GaP0.1875As0.8125–GaAs heterointerface (substrate: GaP(001)); ML-HSE06 with spin–orbit coupling (remark: this method failed a lab check); VBO (GaAs0.8125P0.1875 relative to GaAs): -0.1 eV
MgVIn4Ga2 in P-3m1; ML-r²SCAN; electron-phonon resistivity at 300 K: 39 uOhm cm
Rh, Y at infinite dilution; ML-r²SCAN; impurity solution energy relative to its pure element: -1.1 eV
K4B2WO8 in P21; ML-HSE06; ion-clamped dielectric constant: 2.5
ZnAlSbTe in R3m, Te vacancy, in the growth that favours it most; ML-r²SCAN+rVV10 with HSE06 band edges (remark: further charges may be stable); formation energy with the Fermi level at midgap: 2.5 eV
La2PuO6 in Pnnm; ML-r²SCAN; me*: 13 m_e
Ca4Nb3Ga (001) in Amm2; ML-RPBE; ΔE_ads(CO) at the RPBE level: -1.4 eV
Ba2Se3S in P1, at 300 K; ML-r²SCAN+rVV10; kL (no isotope scattering): 1.3 W/(m K)
K7SrLu2B15O30 in R32, Cl on O's site, in the growth that favours it most; ML-r²SCAN with HSE06 band edges (remark: further charges may be stable); formation energy with the Fermi level at midgap: 1.7 eV
PtSn on Si(110), with segregated H; ML-r²SCAN; interfacial energy: 0.4 J/m^2
Al3Pd/amorphous ZrO2 stack; ML-r²SCAN (remark: a learned potential made the glass; this method failed a lab check); effective work function: 3.6 eV
La3HfAl6VO18 in Aea2; ML-HSE06; predicted bandgap: 4.5 eV
Sc3Nb3Co2Ni4O18 in R3c; ML-r²SCAN+U; bulk elastic modulus: 183 GPa
CaSc2Se4 in Fd-3m, interstitial C; an ML model of the study of a defect (r²SCAN+rVV10, against HSE06's band edges) (remark: further charges may be stable); E_f(defect) at EF = (EV + EC)/2 for the most favorable chemical potentials: 4.2 eV
La2CeN3 in C2/c; ML-r²SCAN; predicted bandgap: 0.0 eV
Ca7ZnMn16F48 in P-31m; ML-HSE06; predicted bandgap: 4.9 eV